- MgPd2Ga [P4/mmm]: ML-r2SCAN spectral width of the hyperbolic regime 0.000 eV
- Ba3In3As5 [R-3c]: ML-r2SCAN+rVV10 and r2SCAN hole polaron effective mass 0.60 m_0
- Zn5Ca [Amm2]: ML-r2SCAN interband imaginary permittivity ε″ at 0.5 eV 68
- KAg(VO3)2 [P21/c]: ML-r2SCAN shifted to the HSE06 gap direct optical absorption onset E_onset at 10 μm⁻¹ 3.70 eV
- BiTaO4 [P21/c]: ML-r2SCAN phonon zero-point energy EZP 59.0 meV atom⁻¹
- LaCaIn2 [P4/mmm]: ML-r2SCAN bulk resistivity times mean free path along the axis where the product is largest 21.3 ×10⁻¹⁶ Ω m²
- BeMo3Se4 [P1], Se self-interstitial (Se_i), under the most favorable growth conditions for the defect: ML-r2SCAN+rVV10 with HSE06 band edges (remark: further charges may be stable) defect formation energy at the valence band maximum (q = +1) 2.18 eV
- Ba3Fe2Mg7 [R-3m]: ML-r2SCAN C44 13.3 GPa